Learned estimates of DFT results (not simulated directly).

Calculations on rhombohedral ScRu₄Si₃ (R3̄m) with ML-r2SCAN yield a T_vis of a 10 nm film of 27.6 %.

Calculations on orthorhombic Bi₃Ti₂TaO₁₁ (Pmc2₁) with ML-r2SCAN+SOC yield a r2SCAN band gap with spin-orbit coupling of 2.73 eV.